{"compound": "Ti2CaRaO6", "space_group": "P4/mmm, #123", "method": "ML-HSE06 with spin-orbit coupling where it matters, over all directions", "conduction-band effective mass [m0]": 0.7}
{"compound": "ordered Sn0.5Si0.5F3", "space_group": "Fm-3m, #225", "method": "ML-r2SCAN", "conduction-band effective mass [m0]": 0.9}
{"compound": "Cu2BiGdO2Se2", "space_group": "P4mm, #99", "method": "ML-r2SCAN", "conduction-band effective mass [m0]": 0.20}
{"compound": "GaHgAgS3", "space_group": "Cm, #8", "method": "ML-HSE06 with spin-orbit coupling where it matters, over all directions", "conduction-band effective mass [m0]": 0.15}
{"compound": "PtCdCu2O4", "space_group": "P2/c, #13", "method": "ML-r2SCAN+U", "conduction-band effective mass [m0]": 0.7}
{"compound": "GaPd2Hf2Sb", "space_group": "Cm, #8", "method": "ML-r2SCAN", "conduction-band effective mass [m0]": 0.6}
{"compound": "ordered Na0.25Li0.75Cl", "space_group": "I-42m, #121", "method": "ML-r2SCAN+rVV10", "conduction-band effective mass [m0]": 0.5}
{"compound": "Cs3ScP4PbO14", "space_group": "P21, #4", "method": "ML-r2SCAN", "conduction-band effective mass [m0]": 3}
{"compound": "Mo2Na3O7Br", "space_group": "P63/mmc, #194", "method": "ML-r2SCAN", "conduction-band effective mass [m0]": 7}
{"compound": "PtSnO6C", "space_group": "P21, #4", "method": "ML-r2SCAN+rVV10", "conduction-band effective mass [m0]": 0.9}
{"compound": "Ca4Si3NiO10", "space_group": "Pm, #6", "method": "ML-r2SCAN+U", "conduction-band effective mass [m0]": 4}
{"compound": "LiAsO4", "space_group": "C2/c, #15", "method": "ML-r2SCAN", "conduction-band effective mass [m0]": 2.0}
{"compound": "NbClF8", "space_group": "Pcca, #54", "method": "ML-r2SCAN+rVV10", "conduction-band effective mass [m0]": 9}
{"compound": "C20H25NO4", "space_group": "P1, #1", "method": "ML-r2SCAN+rVV10", "conduction-band effective mass [m0]": 9}
{"compound": "C10H14Cl4", "space_group": "C2, #5", "method": "ML-r2SCAN+rVV10", "conduction-band effective mass [m0]": 4}
{"compound": "TlRb3Cs2Cl6", "space_group": "Imm2, #44", "method": "ML-r2SCAN+rVV10", "conduction-band effective mass [m0]": 1.1}
{"compound": "UAu3S4", "space_group": "Cmmm, #65", "method": "ML-r2SCAN", "conduction-band effective mass [m0]": 3}
{"compound": "AuAgCuGaIn4S8", "space_group": "I-4, #82", "method": "ML-r2SCAN", "conduction-band effective mass [m0]": 0.11}
{"compound": "Li2B3O4N", "space_group": "Cmc21, #36", "method": "ML-r2SCAN", "conduction-band effective mass [m0]": 0.7}
{"compound": "TiBaS3", "space_group": "Cm, #8", "method": "ML-r2SCAN+rVV10", "conduction-band effective mass [m0]": 0.6}
{"compound": "CoAgFr2F6", "space_group": "P212121, #19", "method": "ML-r2SCAN+U", "conduction-band effective mass [m0]": 39}
{"compound": "MoTaCsO6", "space_group": "Imma, #74", "method": "ML-r2SCAN", "conduction-band effective mass [m0]": 1.4}
{"compound": "BeLi4N2", "space_group": "I41/amd, #141", "method": "ML-r2SCAN", "conduction-band effective mass [m0]": 0.5}
{"compound": "WAlP2S", "space_group": "P-3m1", "method": "ML-r2SCAN, without spin-orbit coupling, over all directions", "conduction-band effective mass [m0]": 0.6}